# Output of a DFT surrogate (not simulated directly)

ML-r2SCAN, quasi-harmonic to first order run on BaPd2C14 (No. 42) finished: mean linear thermal expansion at 300 K by r2SCAN = 5 10⁻⁶/K
ML-r2SCAN+U run on MnCoGeF9 (No. 115) finished: formation energy = -2.6 eV/atom
ML-r2SCAN run on Li2LaSBa2BiSbAs2 (No. 156) finished: formation energy = -1.4 eV/atom
an ML model of a dielectric-dependent hybrid + SOC run on β-Al0.5In0.25Ga1.25O3/β-AlIn0.25Ga0.75O3 (substrate: β-Al1.5In0.25Ga0.25O3(−201)) (remark: this method failed a lab check) finished: electron barrier from the first layer into the second = 0.4 eV
ML-r2SCAN run on CsYZnO3 (Cmcm) finished: shear modulus = 32 GPa
ML-r2SCAN+rVV10 run on monolayer arsenene on CoSi2(110) finished: unrelaxed work of separation = 1.3 J/m²
ML-r2SCAN+rVV10 with HSE06 band edges run on Zn(0001) coating on LiAlO2(100) (γ-LiAlO2 structure) finished: electron barrier = 2.3 eV
ML-r2SCAN run on Ba2CdIn2O6(001) (No. 139) finished: ionization energy = 4.4 eV
ML-r2SCAN run on Sr3AuPt3 (No. 12) finished: plasma frequency = 2.6 eV
ML-r2SCAN run on Ba12Zr2Ti9O34 (No. 14) finished: static dielectric constant = 62
ML-r2SCAN+rVV10 run on a-S-Se-Si (44 at.% Se and 6 at.% Si, balance S) (remark: a learned potential made the glass) finished: density = 3.0 g/cm³
ML-r2SCAN run on ThAsSe(001) (No. 129) finished: adsorption energy of F by r2SCAN = -1.5 eV
ML-r2SCAN run on a-TaYON (29.89 at.% Ta, 0.92 at.% Y, 55.35 at.% O and 13.84 at.% N) (remark: a learned potential made the glass) finished: static dielectric constant = 22
ML-HSE06 run on Y2Si2O7(100) (No. 92), from the bulk band edges finished: ionization energy = 8.9 eV
ML-r2SCAN+rVV10 with HSE06 band edges run on tetragonal CuGaS2(110) with an orthorhombic KAuO2(010) overlayer finished: valence offset (film less substrate) = 1.0 eV
ML-r2SCAN on a learned potential's paths run on Ir2Se3 (No. 60), Ir vacancy diffusion, ion charge: 3, path: the easiest finished: migration barrier = 3.2 eV
ML-HSE06 run on Rb21Tl3Te8Se4 (No. 166) finished: predicted band gap = 2.2 eV
ML-r2SCAN run on Ti14Al4FeAg (P42/mmc), (112) surface finished: work function = 3.7 eV
ML-r2SCAN run on amorphous Ni58W24Ti11Sc7 (remark: a learned potential made the glass) finished: density = 10.9 g/cm³
ML-r2SCAN run on film of Sn3Ir on SiO2 (remark: a learned potential made the glass) finished: unrelaxed work of separation = 0.0 J/m²
an ML model of the study of adsorption in HSE06 (starting from r2SCAN+rVV10's structures) run on Al4As3Sb (I-42m), (102) surface finished: adsorption energy of S by HSE06 = -0.3 eV
ML-r2SCAN+rVV10 run on Fm-3m ScAs(100) on Pbcn BiVO4(010) (remark: this method failed a lab check) finished: work of separation = 0.9 J/m²
ML-r2SCAN+rVV10 run on Hf2TiO6(221) (No. 136) finished: surface energy = 1.5 J/m2
ML-r2SCAN run on a-MgSiON (24.3 at.% Mg, 19.1 at.% Si, 44.7 at.% O and 11.9 at.% N) (remark: a learned potential made the glass) finished: formation energy = -2.5 eV/atom